{"formula": "C2 Ni1", "sg": "Cmce, No. 64", "xc": "ML-r²SCAN", "reflectance (dip in reflectance) [%]": 34.1}